Machine-learning estimates, not calculations

We ran ML-predicted r2SCAN+rVV10 on the cubic PrHg(110)/cubic PrMg(110) interface and found that its work of separation is 2.08 J/m2. We ran ML-predicted r2SCAN+rVV10 on the tetragonal Pd4S(110)/cubic VIr3(110) interface and found that its work of separation is 4.81 J/m2. We ran ML-predicted r2SCAN+rVV10 on the tetragonal Cu2CdSiTe4(001)/tetragonal BaSrTi2O6(110) [perovskite (100)] interface and found that its work of separation is 0.56 J/m2. We ran ML-predicted r2SCAN+rVV10 on Ir(111) on MgWO4(−111) (wolframite structure) (remark: this method failed a lab check: a work of adhesion's change between two substrates) and found that its work of separation is 1.08 J/m2. When Pnma BaCu2S2(001) on I-42d AgGaTe2(110) is calculated with ML-predicted r2SCAN+rVV10, the work of separation is 0.8 J/m2. When the cubic Ir(100)/cubic SrS(100) interface is calculated with ML-predicted r2SCAN+rVV10 (remark: this method failed a lab check: work of separation), the work of separation is 1.56 J/m2. When Fm-3m Ir(110) on I4mm BaSrTi2O6(110) [perovskite (100)] is calculated with ML-predicted r2SCAN+rVV10 (remark: this method failed a lab check: work of separation), the work of separation is 2.07 J/m2. We ran ML-predicted r2SCAN+rVV10 on R-3m PdCoO2(0001) on R-3m CuAlO2(11-20) (remark: this method failed a lab check: work of separation) and found that its work of separation is 2.26 J/m2. We ran ML-predicted r2SCAN+rVV10 on the orthorhombic Ag3Sn(021)/orthorhombic PtGe(011) interface and found that its work of separation is 1.58 J/m2. We ran ML-predicted r2SCAN+rVV10 on the tetragonal MnPt(101)/tetragonal Nb3Si2(111) interface and found that its work of separation is 3.61 J/m2. When the tetragonal FePt(001)/trigonal La2O3(0001) interface is calculated with ML-predicted r2SCAN+rVV10 (remark: this method failed a lab check: work of separation), the work of separation is 1.54 J/m2. When I-42d CuInSe2(101) on P-3m1 CaZn2P2(0001) is calculated with ML-predicted r2SCAN+rVV10, the work of separation is 0.59 J/m2.